Approximate values: calculated results with some random noise added.

Entry for a tin–vacancy defect pair (Sn<sub>C</sub>–Va<sub>C</sub>) in cubic diamond (carbon): approximate HSE06 hybrid DFT E<sub>bind</sub> (neutral defects, positive = bound) = about 9.9 eV.
The table lists the approximate HSE06 hybrid DFT ΔE<sub>m</sub> for 3D migration for F migration by the vacancy mechanism in In2O3 (Ia-3, bixbyite, on O's site, paired with a vacancy of O, charge +1) (remark: r2SCAN's barrier changed by -0.48 eV from the smaller supercell to the larger, so it may not be converged in the cell's size; The final single points moved r2SCAN's barrier by +0.17 eV, so it depends on the k-points, or on which electronic state a run finds; At the lowest form or the saddle a carrier is only weakly bound, and spreads over much of the supercell) as about 1.31 eV.
The approximate r2SCAN+rVV10 with HSE06 band edges result for the barrier height for holes going from Ge<sub>2</sub>Sb<sub>2</sub>Te<sub>5</sub> to MoS<sub>2</sub> of P-3m1 Ge2Sb2Te5(0001) on P63/mmc MoS2(0001) is about 1.1 eV.
With the approximate HSE06 hybrid DFT functional, the transition level ε(+1/+2) measured from the VBM for a carbon–oxygen defect pair (C<sub>N</sub>–O<sub>i</sub>) in beta-trisilicon tetranitride works out to 0.37 eV.
